At the ML-r²SCAN+rVV10 level, the NiGe(001)/rhombohedral GeTe(11-20) interface shows a shortest distance across of 2.40 Å.

According to ML-r²SCAN+rVV10, I4/mmm K2MgH4(001) on I-42d CaGeN2(110), fit 2 has a shortest distance across of 1.93 Å.

According to ML-r²SCAN+rVV10, the RbTmS<sub>2</sub>(10-14)/AlGaAs<sub>2</sub>(100) [zincblende (110)] interface has a shortest distance across of 2.35 Å.

At the ML-r²SCAN+rVV10 level, the Cr<sub>3</sub>Si(110)/ZnGeAs<sub>2</sub>(100) interface shows a shortest distance across of 2.34 Å.

According to ML-r²SCAN+rVV10, Pm-3m YbHg(100) on Pm-3m Ca3PN(110) has a shortest distance across of 2.29 Å.

According to ML-r²SCAN+rVV10, the BaMoO<sub>4</sub>(001)/monoclinic BiVO<sub>4</sub>(010) interface has a shortest distance across of 2.47 Å.

At the ML-r²SCAN+rVV10 level, the Sr<sub>2</sub>NBr(10-11)/SiC<sub>2</sub>N<sub>4</sub>(110) interface shows a shortest distance across of 2.35 Å.

At the ML-r²SCAN+rVV10 level, the Cu(111)/Cu(110) interface, fit 4 shows a shortest distance across of 2.39 Å.

At the ML-r²SCAN+rVV10 level, F-43m GaP(110) on P42/m La2Pd2O5(110) shows a shortest distance across of 1.87 Å.

At the ML-r²SCAN+rVV10 level, the Y<sub>5</sub>Ge<sub>3</sub>(10-10)/LiZnN(110) interface shows a shortest distance across of 2.20 Å.

At the ML-r²SCAN+rVV10 level, the Ra(100)/WC(10-10) interface shows a shortest distance across of 2.76 Å.

At the ML-r²SCAN+rVV10 level, the Nb<sub>3</sub>B<sub>2</sub>(100)/BaS<sub>3</sub>(001) interface shows a shortest distance across of 2.22 Å.